This document contains no calculations or measurements, only machine-learned estimates of what each named method would give. Some random noise has been added.

In the case of zinc substituting for Si at the interface of Si (110) with an overlayer of Ti2Pd (relaxed from COD 1522585) (remark: an idealized interface), the interface segregation energy from ML-r2SCAN is -2.01 eV.
If ML-r2SCAN is used for an interstitial scandium atom at the interface between Na (bcc) and SiGe (100) (remark: an idealized interface), the resulting dopant segregation energy (positive if the dopant prefers the semiconductor interior to every interface site) is -2.0 eV.
For reference, the ML-r2SCAN segregation energy (energy change on moving the dopant from inside the semiconductor to its most stable interface site) for the Zr_i defect at the Ge (110) face beneath a layer of YNi (remark: an idealized interface) is -2.2 eV.
Note on the La (fcc)/Si (110) heterointerface hosting aluminum at a site normally held by Si (remark: an idealized interface): solute segregation energy (energy with the dopant at its preferred interface site less that with it in the semiconductor) with ML-r2SCAN is -1.5 eV.
The segregation energy (best interface site versus semiconductor bulk, negative values favour pile-up) obtained with ML-r2SCAN for an extra zirconium atom between lattice sites placed at the HfGe2-on-Si (110) interface (remark: an idealized interface) is -2.2 eV.
For one hydrogen atom in an interstitial position at the plane of contact between TiSi and Ge (111) (remark: an idealized interface), ML-r2SCAN gives the dopant segregation energy (best interface site relative to the semiconductor interior, negative if the interface is preferred) as about -1.4 eV.
Estimated interface segregation energy for interstitial fluorine sitting between the Na film and the SiGe (110) surface (remark: an idealized interface) (ML-r2SCAN): about -3.12 eV.
Method: ML-r2SCAN; property: interfacial segregation energy; structure: arsenic on a host lattice site in the interfacial region of Ni/Si (100) (remark: an idealized interface); value: -0.7 eV.
Density functional theory with ML-r2SCAN puts the segregation energy (minimum dopant energy over interface sites minus its energy within the semiconductor) for the In_Si substitutional defect at the interface of SiGe (100) with an overlayer of alpha-FeSi2 (tetragonal) (remark: an idealized interface) at -0.8 eV.
The ML-r2SCAN functional places the interfacial dopant segregation energy for nickel at an interstitial site at the plane of contact between Zr0.6Tm0.4O1.54N0.17 and Si (100) (remark: an idealized interface; a learned potential made the glass) at about -1.7 eV.
Evaluating the dopant segregation energy (best interface site relative to the semiconductor interior, negative if the interface is preferred) for the Pt_i defect located at the Si (111)/NbGe2 boundary (remark: an idealized interface) with ML-r2SCAN gives -2.8 eV.
For interstitial aluminum at the plane of contact between SrGe (relaxed from COD 2311053) and Si (110) (remark: an idealized interface), we find the ML-r2SCAN bulk-to-interface transfer energy (dopant energy at the best interface site minus that in the semiconductor) to be -2.78 eV.
Here the segregation energy (dopant energy at the best interface site minus that inside the semiconductor) for interstitial nickel placed at the Ba-on-SiGe (110) interface (remark: an idealized interface) is given by ML-r2SCAN as -1.1 eV.
